Hf3 N3 Zr1 (Cm) was studied in ML-r2SCAN, where its cell volume per atom equals 13 Å^3/atom.